According to an ML model of the study of adsorption in HSE06 (starting from r2SCAN+rVV10's structures), a (010)-oriented surface of WHfN (space group C2/m, no. 12) has a HSE06-calculated hydrogen adsorption energy ΔE_H of -1.20 eV.

According to an ML model of a dielectric-dependent hybrid+SOC, Ca0.5Pb0.5SnO3/BiLuO3 on KTaO3(001) (remark: this method failed a lab check) has a valence-band edge of Ca0.5Pb0.5SnO3 above that of BiLuO3 of -0.44 eV.

According to ML-r2SCAN+rVV10, W(110) on PtCoO2(11−20) (delafossite structure) (remark: this method failed a lab check) has a work of separation of 3.93 J/m^2.

At the ML-DFT-HSE06 level, the (102) surface of KRb3P4H4Se12 (space group I4cm) (from the bulk band edges) shows an ionisation energy of 5.45 eV.

At the ML-DFT-r2SCAN level, YMn3Ni2 (space group Cmmm) shows a ħω_p of 3.02 eV.

According to ML-DD-RSH-CAM, C on Se's site in GaSe (space group R3m) (remark: further charges may be stable) has a donor level (+/0) above Ev of 0.29 eV.

According to ML-DFT-r2SCAN, LaAgZn2 (space group R-3m) has a formation energy of -0.29 eV atom⁻¹.

At the ML-DFT-r2SCAN level, Sc3TmO6 (space group F-43m, no. 216) shows a static relative permittivity of 15.7.

According to ML-PBE0, MgZrO3 (magnesium zirconate) (space group R3c, no. 161) (remark: without LO-TO splitting) has a top zone-centre optical mode of 747 cm^-1.

At the ML-r2SCAN+rVV10 with HSE06 band edges level, Pbcn W2C(101) on P-4m2 InGaP2(100) [zincblende (110)] (remark: this method failed a lab check) shows a ΦBn of 0.84 eV.

At the ML-DFT-r2SCAN level, Be on amorphous ZrO2 (remark: a learned potential made the glass) shows a rigid work of separation of 2.99 J/m^2.

At the ML-r2SCAN+rVV10 with HSE06 band edges level, P4/nmm LaSF(001) on Pnma MoO3(100) shows a valence-band edge of LaSF above that of MoO3 of 2.30 eV.

According to ML-DFT-r2SCAN, Ti5Si (space group R32, no. 155) has an electron-phonon resistivity at 300 K of 134 uOhm cm.

At the ML-DFT-r2SCAN level, the W host with Ta solute at T = 750 K shows a Gibbs free energy of grain boundary segregation of -0.20 eV.

At the ML-r2SCAN+rVV10 level, cubic SrO (100) deposited on rhombohedral RbIO3 (11-20) (remark: this method failed a lab check) shows a work of separation of 0.45 J/m^2.

According to ML-r2SCAN0, K2SnF6 (potassium hexafluorostannate(IV)) (space group P-3m1, no. 164) (remark: without LO-TO splitting) has a top zone-centre optical mode of 599 cm^-1.

According to ML-DFT-r2SCAN, BeHfB2 (space group Pnma, no. 62) has a formation energy of -0.68 eV atom⁻¹.

According to ML-DFT-r2SCAN, SnSc2Te4 (space group Pnma, no. 62) (temperature: 300) has a mean κ_lat at 300 K with no phonon–isotope scattering (r2SCAN phonon BTE) of 0.66 W/(m·K).

At the ML-DFT-HSE06 level, PuTlLiCl6 (space group P-31c, no. 163) shows a predicted band gap of 1.98 eV.

According to ML-DFT-r2SCAN, SnRuLaH (space group Pnma, no. 62) has a ħω_p of 2.50 eV.

At the ML-r2SCAN+rVV10 with HSE06 band edges level, Cd (0001)/ilmenite-type ZnTiO3 (0001) shows a ΦBn of 1.71 eV.

At the ML-DFT-r2SCAN level, a (100)-oriented surface of InPdZr (space group Pnma, no. 62) shows a specific surface energy of 1.49 J/m^2.

At the ML-r2SCAN+rVV10 level, ThNa2Sb2Se6 (space group P-62m, no. 189) shows a conduction-band effective mass of 0.40 m0.

At the ML-HSE06+SOC level, In0.5625Ga0.4375As0.0625P0.9375/GaP0.875Sb0.125 on GaAs(001) (remark: this method failed a lab check) shows a conduction-band edge of GaP0.875Sb0.125 above that of In0.5625Ga0.4375As0.0625P0.9375 of 0.05 eV.

According to ML-DFT-r2SCAN, the (211) surface of ScMnRh6 (space group P4/mmm) has an electron work function of 4.36 eV.

At the ML-r2SCAN+rVV10 level, non-crystalline S6Sb18Se41Ta35 (remark: a learned potential made the glass) shows an elastic modulus of 54 GPa.

At the ML-r2SCAN+rVV10 level, amorphous Sn58In26Al16 oxide (remark: a learned potential made the glass) shows a per-atom formation energy of -1.96 eV atom⁻¹.

According to ML-r2SCAN+rVV10, the (11-20) surface of K3Rb3B12O20F2 (space group R3m) has an ionisation energy of 5.26 eV.

According to ML-r2SCAN+D3, non-crystalline As18Ga10Ge4S8Se60 (remark: a learned potential made the glass) has a ΔE_form of -0.16 eV atom⁻¹.

At the ML-r2SCAN+rVV10 level, non-crystalline Ge0.41B0.27Si0.22Hf0.1O1.865 (remark: a learned potential made the glass) shows a per-atom formation energy of -2.38 eV atom⁻¹.

According to ML-vdW-DF3-opt2, a (001)-oriented surface of Nb2Se (space group P4/nmm, no. 129) has a specific surface energy of 0.27 J/m^2.

According to ML-DFT-r2SCAN, Ti3W on amorphous ZrO2 (remark: a learned potential made the glass) has a rigid work of separation of 4.30 J/m^2.